Estimated by a model fitted to DFT

ML-predicted HSE06 predicts that interstitial Cu atoms carrying total charge 0 in SiC (4H) has an activation energy for migration of 1.22 eV.
surrogate HSE06 gives mobile interstitial Br with charge +1 in ZnTe [F-43m] (zinc-blende) a migration barrier of 0.68 eV.
ML-HSE06 predicts that a nearest-neighbor pair of an extra, interstitial H atom and a F_i interstitial in cubic BN has an association energy for F_i(-1) + H_i(-1) → F_i–H_i(-2) of -0.1 eV.
ML-estimated HSE06 gives Si on the Al sublattice adjacent to substitutional As on the O site in alpha-Al2O3 [R-3c] a complex binding energy for total charge +1 of 0.58 eV.
estimated HSE06 predicts that P on the Al sublattice in the first coordination shell of the Ge_Al substitutional defect in wurtzite AlN has a binding energy (positive if they attract) (Ge_Al(-1) + P_Al(-2) → Ge_Al–P_Al(-3)) of 0.51 eV.
ML-predicted HSE06 predicts that Si at a site normally held by Ga and substitutional Nb on the Ga site side by side in monoclinic Ga2O3 has a pair binding energy at total charge +2 of -0.29 eV.
ML-estimated HSE06 gives Mn at an interstitial site and an extra Na atom between lattice sites side by side in diamond cubic Si a defect-pair binding energy for Mn_i(0) + Na_i(+1) + e⁻ → Mn_i–Na_i(0) of 0.35 eV.
ML-estimated HSE06 gives Mn on Hf's site next to interstitial vanadium (V, which isn't a vacancy) in monoclinic HfO2 [P21/c] (remark: shallow levels aren't counted) a (+4/+3) defect level above the top of the valence band of 0.32 eV.
ML-estimated r2SCAN predicts that the As_Zn–V_Zn complex in the -2 charge state in ZnSe [F-43m] (zinc-blende) has an energy barrier for diffusion (excluding formation) of 1.71 eV.
estimated HSE06 predicts that diffusing Co interstitials with charge 0 in quartz-type GeO2 has an activation energy for migration of 0.38 eV.
ML-estimated HSE06 predicts that an extra, interstitial Li atom beside Cl at an As site in cubic GaAs (remark: shallow levels aren't counted) has a transition level above valence band (+3/+1) of 0.56 eV.
ML-HSE06 gives Mg on Si's site next to interstitial H in orthorhombic Si2N2O a stabilization energy of the pair in Mg_Si(0) + H_i(+1) → Mg_Si–H_i(+1) of 1.25 eV.